formula & space group & system & theory & remark & result \\
\hline
Sr(111)/molybdenum disilicide-type WSi$_{2}$(001) stack & - & - & ML-r2SCAN+rVV10 & this method failed a lab check & work of separation 2.27 J/m² \\
hexagonal WCrIr$_{6}$ & No. 187 & (10$\bar{1}$0) face & ML-RPBE & - & adsorption energy of S by RPBE -2.26 eV \\